Machine-learning estimates, not calculations

Crystal & Theory & Remark & Ideal work of separation [J m⁻²] \\
\hline
cubic HoTl(110)/orthorhombic AlGaN$_{2}$(110) [wurtzite (10-10)] & estimated r²SCAN+rVV10 & this method failed a lab check: work of separation & 2.38 \\